{"compound": "a-Li₀.₇₂Mg₀.₂Al₀.₀₈O₀.₆₈", "method": "ML-r2SCAN with HSE06's shift", "remark": "a learned potential made the glass; this method failed a lab check", "estimated Tauc-plot optical bandgap [eV]": 4.73}
{"compound": "amorphous B40Nb31Sn29 oxide", "method": "ML-r2SCAN with HSE06's shift", "remark": "a learned potential made the glass; this method failed a lab check", "estimated Tauc-plot optical bandgap [eV]": 4.24}
{"compound": "amorphous Hf57Ga22Al21 oxide", "method": "ML-r2SCAN with HSE06's shift", "remark": "a learned potential made the glass; this method failed a lab check", "estimated Tauc-plot optical bandgap [eV]": 5.38}
{"compound": "a-SiAlZrOxNy (Si:Al:Zr = 67:23:10, O:N = 93:7)", "method": "ML-r2SCAN with HSE06's shift", "remark": "a learned potential made the glass; this method failed a lab check", "estimated Tauc-plot optical bandgap [eV]": 5.34}
{"compound": "a-AlZrScOxNy (Al:Zr:Sc = 53:30:17, O:N = 50:50)", "method": "ML-r2SCAN with HSE06's shift", "remark": "a learned potential made the glass; this method failed a lab check", "estimated Tauc-plot optical bandgap [eV]": 3.58}
{"compound": "a-Mg₀.₅₄B₀.₄₆O₁.₂₃", "method": "ML-r2SCAN with HSE06's shift", "remark": "a learned potential made the glass; this method failed a lab check", "estimated Tauc-plot optical bandgap [eV]": 6.07}
{"compound": "a-Sb₄₁Te₅₉", "method": "ML-r2SCAN with HSE06's shift", "remark": "a learned potential made the glass; this method failed a lab check", "estimated Tauc-plot optical bandgap [eV]": 0.64}
{"compound": "glassy silicon tantalum oxide (Ta/(Si+Ta) = 0.09)", "method": "ML-r2SCAN with HSE06's shift", "remark": "a learned potential made the glass; this method failed a lab check", "estimated Tauc-plot optical bandgap [eV]": 6.06}
{"compound": "amorphous Zr54La25Ti21 oxide", "method": "ML-r2SCAN with HSE06's shift", "remark": "a learned potential made the glass; this method failed a lab check", "estimated Tauc-plot optical bandgap [eV]": 4.57}
{"compound": "a-SiAlOxNy (Si:Al = 52:48, O:N = 93:7)", "method": "ML-r2SCAN with HSE06's shift", "remark": "a learned potential made the glass; this method failed a lab check", "estimated Tauc-plot optical bandgap [eV]": 6.05}
{"compound": "a-Ge₀.₄₇Zr₀.₃₂Si₀.₂₁O₂", "method": "ML-r2SCAN with HSE06's shift", "remark": "a learned potential made the glass; this method failed a lab check", "estimated Tauc-plot optical bandgap [eV]": 5.41}
{"compound": "a-Ge₈₃In₅Te₁₂", "method": "ML-r2SCAN with HSE06's shift", "remark": "a learned potential made the glass; this method failed a lab check", "estimated Tauc-plot optical bandgap [eV]": 0.30}
{"compound": "a-Sb₃₁Se₆₉", "method": "ML-r2SCAN with HSE06's shift", "remark": "a learned potential made the glass; this method failed a lab check", "estimated Tauc-plot optical bandgap [eV]": 1.22}
{"compound": "a-BMgSiOxNy (B:Mg:Si = 49:27:24, O:N = 63:37)", "method": "ML-r2SCAN with HSE06's shift", "remark": "a learned potential made the glass; this method failed a lab check", "estimated Tauc-plot optical bandgap [eV]": 5.27}
{"compound": "glassy hafnium tantalum oxide (Ta/(Hf+Ta) = 0.04)", "method": "ML-r2SCAN with HSE06's shift", "remark": "a learned potential made the glass; this method failed a lab check", "estimated Tauc-plot optical bandgap [eV]": 5.29}
{"compound": "a-Ge₄₈S₄₈Se₄", "method": "ML-r2SCAN with HSE06's shift", "remark": "a learned potential made the glass; this method failed a lab check", "estimated Tauc-plot optical bandgap [eV]": 1.08}
{"compound": "a-Hf₀.₆₆Al₀.₂₁Ba₀.₁₃O₁.₇₆₅", "method": "ML-r2SCAN with HSE06's shift", "remark": "a learned potential made the glass; this method failed a lab check", "estimated Tauc-plot optical bandgap [eV]": 5.59}
{"compound": "amorphous Si53In37Ti10 oxynitride with 29% N", "method": "ML-r2SCAN with HSE06's shift", "remark": "a learned potential made the glass; this method failed a lab check", "estimated Tauc-plot optical bandgap [eV]": 3.42}
{"compound": "amorphous Pb48Bi38Nb10Co4 oxide", "method": "ML-r2SCAN with HSE06's shift", "remark": "a learned potential made the glass; this method failed a lab check", "estimated Tauc-plot optical bandgap [eV]": 2.95}
{"compound": "amorphous Sb48Si52", "method": "ML-r2SCAN with HSE06's shift", "remark": "a learned potential made the glass; this method failed a lab check", "estimated Tauc-plot optical bandgap [eV]": 0.59}
{"compound": "a-W₀.₅₁In₀.₃₅Sn₀.₁₄O₂.₃₃₅", "method": "ML-r2SCAN with HSE06's shift", "remark": "a learned potential made the glass; this method failed a lab check", "estimated Tauc-plot optical bandgap [eV]": 3.95}
{"compound": "amorphous Si85Al8Sr7 oxynitride with 30% N", "method": "ML-r2SCAN with HSE06's shift", "remark": "a learned potential made the glass; this method failed a lab check", "estimated Tauc-plot optical bandgap [eV]": 5.53}
{"compound": "a-Ge₁₀Se₆₆Te₂₄", "method": "ML-r2SCAN with HSE06's shift", "remark": "a learned potential made the glass; this method failed a lab check", "estimated Tauc-plot optical bandgap [eV]": 1.14}
{"compound": "a-Al₀.₉₂Nb₀.₀₈O₁.₅₈", "method": "ML-r2SCAN with HSE06's shift", "remark": "a learned potential made the glass; this method failed a lab check", "estimated Tauc-plot optical bandgap [eV]": 4.55}